Values estimated by a neural network for possibly hypothetical materials (not simulated directly).

Li2MgI4 (Pnma) was studied in ML-r2SCAN and r2SCAN+rVV10, where its optical birefringence equals 0.03.